Properties predicted by machine learning (not simulated directly):

compound & symmetry & case & method & γ$_{surf}$ [J m⁻²] \\
\hline
LiFeSiO$_4$ (011) & No. 20 & - & ML-r²SCAN & 1.0 \\
LaEuMg4 & F-43m & (211) surface & ML-r²SCAN+rVV10 & 1.0 \\
ScCuSi (013) & No. 62 & - & ML-r²SCAN & 1.7 \\
Ni$_2$Ru$_3$Zn (001) & No. 123 & - & ML-r²SCAN & 2.0 \\
LaCuMg2Se4 & Cmcm & (041) surface & ML-r²SCAN & 0.5 \\
Ge5NaSe & P4/mmm & (101) surface & ML-r²SCAN & 0.4 \\
GaNbF$_6$ (110) & No. 225 & - & ML-r²SCAN & 0.0 \\
CsCaTaO4 & Pnma & (110) surface & ML-r²SCAN & 0.5 \\
Na$_2$PdO$_2$ (0001) & No. 164 & - & ML-r²SCAN+U+rVV10 & 0.5 \\
(100) ErNi₂ScO₅ surface & Cmcm & - & ML-r²SCAN+U & 1.6 \\
NbMn$_5$Ru$_2$ (01-12) & No. 166 & - & ML-r²SCAN & 2.1 \\
Ca$_3$Co$_2$Sn$_3$ (100) & No. 63 & - & ML-r²SCAN & 0.9 \\
SnSi$_{15}$F$_{64}$ (111) & No. 215 & - & ML-r²SCAN+rVV10 & 0.1 \\
Sc$_2$Fe$_3$Co (0001) & No. 166 & - & ML-r²SCAN & 2.2 \\
Ga4Sb3As & P-43m & (110) surface & ML-r²SCAN+rVV10 & 0.7 \\
SiReO4 & P2/c & (110) surface & ML-r²SCAN+rVV10 & 1.8 \\
CsNa$_2$YI$_6$ (01-15) & No. 146 & - & ML-r²SCAN+rVV10 & 0.2 \\
Sr$_3$Mn$_2$Cu$_2$P$_4$ (10-13) & No. 164 & - & ML-PBEsol & 0.9 \\
ZrPdGa (11-20) & No. 194 & - & ML-r²SCAN+rVV10 & 2.0 \\
Ag$_3$As$_2$O$_7$ (100) & No. 14 & - & ML-r²SCAN & 0.3 \\
Ti$_{22}$Ga$_2$Sn$_{14}$N$_7$ (100) & No. 221 & - & ML-PBEsol & 1.1 \\
V$_2$MnSi$_6$ (011) & No. 69 & - & ML-r²SCAN & 2.0 \\
Cu$_5$InSi$_2$Se$_8$ (01-1) & No. 1 & - & ML-r²SCAN & 0.3 \\
Ca$_2$HfReO$_6$ (111) & No. 12 & - & ML-r²SCAN & 1.5 \\
Yb6ZrO12 & R-3 & (0001) surface & ML-r²SCAN & 0.9 \\
Hf$_6$Cu$_{16}$Sc$_7$ (331) & No. 225 & - & ML-r²SCAN & 1.8 \\
BaRhIrGaPb & P4/nmm & (113) surface & ML-r²SCAN & 0.9 \\
palladium(II) oxide chloride (110) & No. 141 & - & ML-r²SCAN & 0.6 \\
Hf3Pt3Zn2 & P63/mcm & (21-30) surface & ML-r²SCAN & 1.9 \\
La$_3$Mg$_7$Sn$_4$ (31-1) & No. 12 & - & ML-r²SCAN & 0.8 \\
Co$_2$TiTe$_3$ (10-2) & No. 11 & - & ML-r²SCAN+rVV10 & 0.2 \\
cadmium manganite (101) & No. 141 & - & ML-r²SCAN+U & 1.1 \\